Estimated by a model fitted to DFT

magnesia (MgO), calcium replacing magnesium paired with a magnesium vacancy defect | ML-estimated HSE (remark: shallow levels aren't counted) | transition level ε(0/1−) measured from the VBM: 0.99 eV
diamond (carbon), substitutional nitrogen atom paired with a substitutional oxygen atom | surrogate HSE | E_b (neutral defects, isolated defects minus complex): 3.74 eV
baddeleyite-type hafnium dioxide, molybdenum replacing hafnium paired with tellurium replacing oxygen | estimated HSE | E_b (Fermi level in the middle of the gap, isolated defects minus complex): 0.73 eV
indium(III) phosphide (InP), interstitial selenium diffusion, charge state 0 | estimated HSE | migration barrier: 0.96 eV
aluminum nitride (AlN), manganese in an interstitial position paired with oxygen in an interstitial position | estimated HSE | E_b ((Mn_i-O_i)′ from Mn_i^• + O_i′′, isolated defects minus complex): 1.95 eV
HfSiO4 (space group I41/amd), La on Si's site next to a vacancy of Hf | ML-HSE | E_b (Fermi level in the middle of the gap, isolated defects minus complex): -0.41 eV
h-BN (space group P63/mmc), interstitial Co next to interstitial Co | ML-predicted HSE | E_b ((Co_i-Co_i)^•• from Co_i^• + Co_i^•, isolated defects minus complex): -0.91 eV
α-aluminium oxide, tin replacing aluminum paired with strontium replacing aluminum | surrogate HSE (remark: shallow levels aren't counted) | transition level ε(2+/1+) measured from the VBM: 0.48 eV
monoclinic zirconium oxide, interstitial nitrogen diffusion, charge state -1 | estimated r²SCAN | migration barrier: 2.01 eV
gallium(III) nitride (GaN), iron replacing gallium paired with manganese in an interstitial position | estimated HSE | E_b (neutral defects, isolated defects minus complex): 1.09 eV
α-quartz SiO2 (space group P3221), P on Si's site next to Re on Si's site | estimated HSE | E_b ((P_Si-Re_Si)^× from P_Si^• + Re_Si′, isolated defects minus complex): 1.99 eV
β-Si3N4 (space group P63/m), Lu on Si's site next to interstitial Li | ML-HSE | E_b (Fermi level in the middle of the gap, isolated defects minus complex): 0.97 eV
diamond cubic Si (space group Fd-3m), Pd on Si's site next to interstitial Cl | ML-estimated HSE | E_b ((Pd_Si-Cl_i)′ from Pd_Si′ + Cl_i^×, isolated defects minus complex): 1.34 eV